At the ML-DFT (r2SCAN) level, neutral V_Y in La10YMgSc4As8Se10 (R3m) (μ_Y at the Y-rich limit) shows a formation energy E_f of 3.9 eV. According to ML-DFT (r2SCAN), neutral V_Pt in Zr20Mn2Te3Pt (Pbam) (μ_Pt at the Pt-rich limit) has a formation energy E_f of 4.2 eV. According to ML-DFT (r2SCAN), neutral V_Ag in Sr2CaAg2 (P4/mbm) (μ_Ag at the Ag-rich limit) has a formation energy E_f of 0.7 eV. According to ML-DFT (r2SCAN), neutral V_Ga in ScAlGa2GeO8 (P4_2/m) (μ_Ga at the Ga-rich limit) has a formation energy E_f of 9.3 eV. At the ML-DFT (r2SCAN) level, neutral V_N in Lu2ZrN (P6_3/mmc) (μ_N at the N-rich limit) shows a formation energy E_f of 4.5 eV. According to ML-DFT (r2SCAN), neutral V_Ta in TiTa2N3 (P6_3/mmc) (μ_Ta at the Ta-rich limit) has a formation energy E_f of 1.6 eV. At the ML-r²SCAN+rVV10 level, neutral V_Te in RbNaCdTe2 (Cmc2_1) (μ_Te at the Te-rich limit) shows a formation energy E_f of 2.7 eV. According to ML-DFT (r2SCAN), a neutral P vacancy in PdCuP (P-62m) (P-rich) has a formation energy E_f of 0.3 eV. According to ML-DFT (r2SCAN), neutral V_H in C13H8N2O5 (P-1) (μ_H at the H-rich limit) has a formation energy E_f of 1.8 eV. According to ML-DFT (r2SCAN), neutral V_Te in BaAl2Te4 (P4/nbm) (μ_Te at the Te-rich limit) has a formation energy E_f of 2.9 eV. According to ML-DFT (r2SCAN), a neutral Hg vacancy in Hg5TeSe4 (P3m1) (Hg-rich) has a formation energy E_f of 1.1 eV. At the ML-DFT (r2SCAN) level, neutral V_La in LaAs (I4_1md) (μ_La at the La-rich limit) shows a formation energy E_f of 6.0 eV. At the ML-DFT (r2SCAN) level, a neutral Cu vacancy in Na4Cu2BiP (Amm2) (Cu-rich) shows a formation energy E_f of 0.8 eV. According to ML-DFT (r2SCAN), neutral V_Pt in Y2NiBi3PdPt3 (I4/mmm) (μ_Pt at the Pt-rich limit) has a formation energy E_f of 0.5 eV. At the ML-r²SCAN+U level, a neutral O vacancy in MgFe2(PO4)2 (P21/c) (O-rich) shows a formation energy E_f of 4.8 eV. According to ML-r²SCAN+rVV10, a neutral Se vacancy in BaLuYSn2Se (Amm2) (Se-rich) has a formation energy E_f of 4.9 eV.